Surrogate-model predictions

{"formula": "monoclinic HfO2", "sg": "P21/c", "case": "Al on Hf's site next to interstitial Cu", "xc": "ML-predicted hybrid DFT (HSE06)", "binding energy for (Al_Hf-Cu_i)^2- formed from Al_Hf^- + Cu_i^- (positive = bound) [eV]": 0.47}
{"formula": "wurtzite GaN", "case": "Ga–Hf defect pair (Ga_N–Hf_Ga)", "xc": "surrogate hybrid DFT (HSE06)", "remark": "shallow levels aren't counted", "acceptor level (0/-) above E_v [eV]": 2.4}